Estimated by a model fitted to DFT

[estimated r²SCAN+rVV10] Pm-3m BaMoO3(110) on I4/mcm CuAl2(110): work per unit area to separate the interface into two free surfaces = 1.77 J m⁻²